Crystal, Theory, Remark, E_c − E_F at the interface [eV]
ML BiOBr contacted by Bi(0001), ML-r²SCAN+rVV10 with HSE06 band edges, this method failed a lab check, -0.30
monolayer PdSe2 on Re(0001), ML-r²SCAN+rVV10 with HSE06 band edges, this method failed a lab check, 1.14
monolayer SnSe on NbS2, ML-r²SCAN+rVV10 with HSE06 band edges, this method failed a lab check, 1.55
monolayer MoSSe (S side down) on TiN(100), ML-r²SCAN+rVV10 with HSE06 band edges, this method failed a lab check, 0.14
ML WSSe (S side down) contacted by HfN(100), ML-r²SCAN+rVV10 with HSE06 band edges, this method failed a lab check, 0.37
monolayer InSe on Mo(110), ML-r²SCAN+rVV10 with HSE06 band edges, this method failed a lab check, 1.00
monolayer h-BN on 1T-TaS2, ML-r²SCAN+rVV10 with HSE06 band edges, this method failed a lab check, 3.93
ML PtTe2 contacted by As(0001), ML-r²SCAN+rVV10 with HSE06 band edges, this method failed a lab check, 0.44
ML SnS2 contacted by Mo(111), ML-r²SCAN+rVV10 with HSE06 band edges, this method failed a lab check, 0.77
ML GaSe contacted by Ta2Se, ML-r²SCAN+rVV10 with HSE06 band edges, this method failed a lab check, 0.50
monolayer HfSe2 on Y(10-10), ML-r²SCAN+rVV10 with HSE06 band edges, this method failed a lab check, 0.24
ML SnSe2 contacted by AuAl2(111), ML-r²SCAN+rVV10 with HSE06 band edges, this method failed a lab check, 0.07
ML GaTe contacted by Re(0001), ML-r²SCAN+rVV10 with HSE06 band edges, this method failed a lab check, 0.56
ML SnSe2 contacted by Tl(10-10), ML-r²SCAN+rVV10 with HSE06 band edges, this method failed a lab check, 0.05
ML Bi2Se3 contacted by NiTe2, ML-r²SCAN+rVV10 with HSE06 band edges, this method failed a lab check, -0.62
ML WSSe (Se side down) contacted by Zn(10-10), ML-r²SCAN+rVV10 with HSE06 band edges, this method failed a lab check, 1.03